# ML estimates for known or invented materials (not simulated directly)

| crystal | method | remark | interlayer separation energy [J/m^2] |
|---|---|---|---|
| BL V2S2O7F2 | ML-r2SCAN+rVV10 | this method failed a lab check | 0.399 |
| BL Nb5P2I4 | ML-r2SCAN+rVV10 | this method failed a lab check | 0.302 |
| bilayer MoBaSeO6 | ML-r2SCAN+rVV10 | this method failed a lab check | 0.419 |
| BL Bi2SeTe2 | ML-r2SCAN+rVV10 | this method failed a lab check | 0.296 |
| BL GeBi2Te4 | ML-r2SCAN+rVV10 | this method failed a lab check | 0.314 |
| bilayer Nb2S | ML-r2SCAN+rVV10 | this method failed a lab check | 0.554 |
| Ga bilayer | ML-r2SCAN+rVV10 | this method failed a lab check | 0.362 |
| BL AgC2NH2Br | ML-r2SCAN+rVV10 | this method failed a lab check | 0.304 |
| bilayer TlSiTe3 | ML-r2SCAN+rVV10 | this method failed a lab check | 0.307 |
| BL GaO(OH) | ML-r2SCAN+rVV10 | this method failed a lab check | 0.821 |
| BL AlTe | ML-r2SCAN+rVV10 | this method failed a lab check | 0.215 |
| BL VGeTe3 | ML-r2SCAN+rVV10 | this method failed a lab check | 0.299 |
| BL TaOBr2 | ML-r2SCAN+rVV10 | this method failed a lab check | 0.234 |
| BL ZrIrSe4 | ML-r2SCAN+rVV10 | this method failed a lab check | 0.364 |
| BL VPS4 | ML-r2SCAN+rVV10 | this method failed a lab check | 0.246 |
| bilayer VGaTe3 | ML-r2SCAN+rVV10 | this method failed a lab check | 0.283 |
| BL AlGeTe | ML-r2SCAN+rVV10 | this method failed a lab check | 0.241 |
| bilayer V3GeTe6 | ML-r2SCAN+rVV10 | this method failed a lab check | 0.351 |
| BL CoNiCl4 | ML-r2SCAN+rVV10 | this method failed a lab check | 0.214 |
| BL NbFeTe4 | ML-r2SCAN+rVV10 | this method failed a lab check | 0.365 |
| BL PtRhSe4 | ML-r2SCAN+rVV10 | this method failed a lab check | 0.633 |
| bilayer Cu3Te2O6Br2 | ML-r2SCAN+rVV10 | this method failed a lab check | 0.272 |
| BL Na2MgTe2O6(H2O)2 | ML-r2SCAN+rVV10 | this method failed a lab check | 0.396 |
| BL MgB2S6 | ML-r2SCAN+rVV10 | this method failed a lab check | 0.250 |